Machine-learning estimates for possibly hypothetical materials (not first-principles results):

When tetragonal TaMoSb in P4/nmm, No. 129 is calculated with ML-r²SCAN+rVV10, the bulk modulus K is 88 GPa.

We ran ML-HSE06 on amorphous Al52Sb48 oxynitride with 35% N (remark: a learned potential made the glass) and found that its predicted gap with tail states is 2.92 eV.

When monoclinic CuAgVSe3 in P2_1/m, No. 11 is calculated with ML-r²SCAN, the formation energy per atom is -0.47 eV atom⁻¹.

When the (0 0 1) orthorhombic LaTaO4 surface in Pbca, No. 61 (from the bulk band edges) is calculated with ML-r²SCAN, the valence band maximum below the vacuum level is 6.22 eV.

We ran ML-r²SCAN+rVV10 with HSE06 band edges on the TiN(100)/1L ZrSe2 junction (remark: this method failed a lab check) and found that its Schottky barrier height for electrons is 0.18 eV.

When the Ge0.21875Si0.78125–Sn0.03125Ge0.96875 heterointerface, coherently strained to (001)-oriented Si0.75Ge0.25 is calculated with ML-HSE06 + SOC (remark: this method failed a lab check), the valence band lineup (Si0.78125Ge0.21875 measured from Ge0.96875Sn0.03125) is -0.89 eV.

We ran ML-r²SCAN on the (1 0 7) tetragonal Al4AsSe5S2 surface in I4/mmm, No. 139 and found that its valence band maximum below the vacuum level is 5.48 eV.

We ran ML-HSE06 with spin-orbit coupling where it matters, over all directions on cubic CaAl2O4 in Fd-3m, No. 227 and found that its electron effective mass m* is 0.41 mₑ.

When the ZrPt3/InGaAs2(001) metal-semiconductor junction is calculated with ML-r²SCAN with HSE06 band edges (remark: this method failed a lab check), the Schottky barrier height for electrons is -0.01 eV.

When the (0 1 0) monoclinic BaGaN surface in Cm, No. 8 is calculated with ML-r²SCAN, the electron work function is 2.48 eV.

When orthorhombic Ge2P2Pd5Rh5 in Amm2, No. 38 is calculated with ML-r²SCAN, the predicted band gap is 0.00 eV.

When the (0 1 0) monoclinic CaSn3F12 surface in C2/m, No. 12 (from the bulk band edges) is calculated with ML-r²SCAN, the valence band maximum below the vacuum level is 7.74 eV.